Estimates for ideal, clean interfaces

compound, method, remark, work of separation [J/m²]
film of LaPb₃ (110) on YB₂ (112̄0), ML-r2SCAN+rVV10, -, 1.78
film of CuAl₂ (101) on PdHg (101), ML-r2SCAN+rVV10, -, 2.47
CuZn(110) on AlN(10−10) (wurtzite structure), ML-r2SCAN+rVV10, this method failed its lab check, 1.87
film of MoP (101̄1) on Re (0001), ML-r2SCAN+rVV10, -, 4.59
I4/mmm Sr2ZnN2(110) on I-42d ZnSnP2(101), ML-r2SCAN+rVV10, -, 1.54
film of MnIr (101) on ScSi (001), ML-r2SCAN+rVV10, -, 3.31
film of PtGe (001) on cubic ZnS (100), ML-r2SCAN+rVV10, this method failed a lab check: work of separation, 0.94
P42/mnm MnF2(100) on C2/m Sc2Si2O7(010), ML-r2SCAN+rVV10, -, 0.88
film of ZrN (100) on InBr (010), ML-r2SCAN+rVV10, this method failed a lab check: work of separation, 0.97
I4/m Nb5Se4(110) on P42/mnm MnF2(110), ML-r2SCAN+rVV10, this method failed a lab check: work of separation, 1.03
film of K₂PtS₂ (001) on Na₂HgO₂ (110), ML-r2SCAN+rVV10, -, 0.35
Cu (111) on a MoSi₂ (110) substrate, ML-r2SCAN+rVV10, "this method has passed no lab check, and failed one on pairs that react", 3.29
film of Zr₃AlN (001) on SrY₂O₄ (100), ML-r2SCAN+rVV10, this method failed a lab check: work of separation, 1.63
film of SrGa₄ (101) on Ta₃B₂ (100), ML-r2SCAN+rVV10, -, 3.48
Fd-3m CoAl2O4(110) on Pnma LaFeO3(100), ML-r2SCAN+rVV10, -, 3.06
Pnma TiB(001) on P63/mmc AuSn(10-11), ML-r2SCAN+rVV10, -, 3.08
film of NdSe (100) on PdCoO₂ (0001), ML-r2SCAN+rVV10, -, 3.83
Rh (111) on a Zr-terminated SrZrO₃ (010) substrate, ML-r2SCAN+rVV10, this method failed a lab check: a work of adhesion's change between two substrates, 1.64
film of Cs₂TeCl₆ (110) on GeAsSe (001), ML-r2SCAN+rVV10, -, 0.17
film of VRh₃ (111) on Cu₃Au (100), ML-r2SCAN+rVV10, -, 3.96
film of MgB₂ (101̄1) on ScTaO₄ (110), ML-r2SCAN+rVV10, this method failed a lab check: work of separation, 1.21
film of ZrTe₂ (0001) on HfS₃ (001), ML-r2SCAN+rVV10, this method failed a lab check: work of separation, 0.28
film of TiC (100) on NiSi₂ (111), ML-r2SCAN+rVV10, -, 1.95
film of ScSi (010) on SrMg (100), ML-r2SCAN+rVV10, -, 1.53
film of CoGe (110) on Nb₂Se₉ (001), ML-r2SCAN+rVV10, this method failed a lab check: work of separation, 1.25
film of FeAl₃Si₂ (100) on MgPd (100), ML-r2SCAN+rVV10, -, 3.57
film of PtGe (001) on tetragonal MoO₂ (100), ML-r2SCAN+rVV10, -, 0.85
film of Mo (110) on As (0001), ML-r2SCAN+rVV10, -, 2.18
film of Tm (101̄0) on Mo₃Te₄ (101̄1), ML-r2SCAN+rVV10, -, 2.42
film of Nb (110) on Nd (0001), ML-r2SCAN+rVV10, -, 2.87
film of NbSi₂ (101̄0) on Nb₄O₅ (100), ML-r2SCAN+rVV10, -, 4.19
film of TiB₂ (0001) on SrSn (001), ML-r2SCAN+rVV10, -, 2.17